Task: estimate the ML-r2SCAN+U result for CoMnO₃ in No. 62.
Answer: lattice vibrational free energy at 298 K 52 meV atom⁻¹

Q: What does ML-r2SCAN give for Sr₂CuMg₂Sb₃ in No. 194?
A: The lattice vibrational free energy at 298 K is -41 meV atom⁻¹.

Task: estimate the ML-r2SCAN result for Ac₃GeN in No. 221.
Answer: lattice vibrational free energy at 298 K -60 meV atom⁻¹

Task: estimate the ML-r2SCAN+rVV10 result for Sc₅Cu₃Se₁₁S in No. 167.
Answer: lattice vibrational free energy at 298 K -29 meV atom⁻¹

Task: estimate the ML-r2SCAN+U result for Ca6ZrO8 in Fm-3m.
Answer: lattice vibrational free energy at 298 K 33 meV atom⁻¹

Q: What does ML-r2SCAN give for MgAgScF₆ in No. 102?
A: The lattice vibrational free energy at 298 K is 9 meV atom⁻¹.

Task: estimate the ML-r2SCAN+U result for MgTeO₃ in No. 62.
Answer: lattice vibrational free energy at 298 K 37 meV atom⁻¹

Q: What does ML-r2SCAN give for PaNi₄Pt in No. 216?
A: The lattice vibrational free energy at 298 K is -28 meV atom⁻¹.

Q: What does ML-r2SCAN+rVV10 give for Rb₆AlP₃ in No. 11?
A: The lattice vibrational free energy at 298 K is -55 meV atom⁻¹.

Q: What does ML-r2SCAN give for Dy₃NiBiS₇ in No. 173?
A: The lattice vibrational free energy at 298 K is -20 meV atom⁻¹.

Task: estimate the ML-r2SCAN+rVV10 result for Zn₃BeS₄ in No. 121.
Answer: lattice vibrational free energy at 298 K 11 meV atom⁻¹

Q: What does ML-r2SCAN+rVV10 give for ordered Mg₃As₁.₅P₀.₅ in No. 8?
A: The lattice vibrational free energy at 298 K is -6 meV atom⁻¹.

Task: estimate the ML-r2SCAN+U result for Ba₂CoTaO₆ in No. 225.
Answer: lattice vibrational free energy at 298 K 31 meV atom⁻¹

Q: What does ML-r2SCAN+rVV10 give for Rb₃LaCe₂S₆ in No. 12?
A: The lattice vibrational free energy at 298 K is -35 meV atom⁻¹.

Q: What does ML-r2SCAN give for Ba8MgSi24Ag7 in P-31m?
A: The lattice vibrational free energy at 298 K is -15 meV atom⁻¹.

Task: estimate the ML-r2SCAN result for MgRuS₂ in No. 164.
Answer: lattice vibrational free energy at 298 K 11 meV atom⁻¹

Task: estimate the ML-r2SCAN+rVV10 result for YTeSe in No. 12.
Answer: lattice vibrational free energy at 298 K -48 meV atom⁻¹

Q: What does ML-r2SCAN+rVV10 give for MnTeS₄ in No. 12?
A: The lattice vibrational free energy at 298 K is -7 meV atom⁻¹.

Q: What does ML-r2SCAN give for Ni₂SnO₄ in No. 55?
A: The lattice vibrational free energy at 298 K is 42 meV atom⁻¹.

Task: estimate the ML-r2SCAN result for BiSiP₃ in No. 62.
Answer: lattice vibrational free energy at 298 K 3 meV atom⁻¹

Task: estimate the ML-r2SCAN+rVV10 result for NbNI₂ in No. 7.
Answer: lattice vibrational free energy at 298 K -17 meV atom⁻¹

Task: estimate the ML-r2SCAN+rVV10 result for ordered Be₃As₀.₅P₁.₅ in No. 146.
Answer: lattice vibrational free energy at 298 K 49 meV atom⁻¹

Q: What does ML-r2SCAN+rVV10 give for Cs₃Ga₂AlTe₆ in No. 119?
A: The lattice vibrational free energy at 298 K is -67 meV atom⁻¹.

Task: estimate the ML-r2SCAN+U result for Sr3CoTi2O9 in P-3m1.
Answer: lattice vibrational free energy at 298 K 32 meV atom⁻¹

Q: What does ML-r2SCAN+U give for Sr₂HoV₅Te₄O₂₃ in No. 43?
A: The lattice vibrational free energy at 298 K is 38 meV atom⁻¹.

Q: What does ML-r2SCAN+U give for Li₂Pt₂Ti₂O₉ in No. 165?
A: The lattice vibrational free energy at 298 K is 50 meV atom⁻¹.

Task: estimate the ML-r2SCAN+rVV10 result for In2SnO in I-42d.
Answer: lattice vibrational free energy at 298 K -38 meV atom⁻¹

Q: What does ML-r2SCAN give for Sr2LiGa2Au in Pmm2?
A: The lattice vibrational free energy at 298 K is -46 meV atom⁻¹.

Task: estimate the ML-r2SCAN result for SmHoTh₂UO₁₀ in No. 166.
Answer: lattice vibrational free energy at 298 K 26 meV atom⁻¹

Task: estimate the ML-r2SCAN result for SrCaVN3 in P21/c.
Answer: lattice vibrational free energy at 298 K 36 meV atom⁻¹

Q: What does ML-r2SCAN give for SrNd₂O₄ in No. 227?
A: The lattice vibrational free energy at 298 K is 11 meV atom⁻¹.

Task: estimate the ML-r2SCAN result for Ta₆NbAl in No. 65.
Answer: lattice vibrational free energy at 298 K -32 meV atom⁻¹